Estimates from a network trained on simulations for materials that may not exist:

Formula & Symmetry & Method & Remark & Result \\
\hline
hexagonal NiRh$_2$IrSb$_2$ (10$\bar{1}$0) surface & P6$_3$/mmc, No. 194 & ML-r2SCAN & - & r2SCAN-calculated sulfur adsorption energy ΔE_S -1.40 eV \\
SiGe (Ge fraction 0.25)/SiGe (Ge fraction 0.53125) heterostructure on a (001) Si$_{0.9375}$Ge$_{0.0625}$ substrate & - & ML-HSE06 with spin–orbit coupling & this method failed a lab check & VBM of Si$_{0.75}$Ge$_{0.25}$ relative to Si$_{0.46875}$Ge$_{0.53125}$ -0.30 eV \\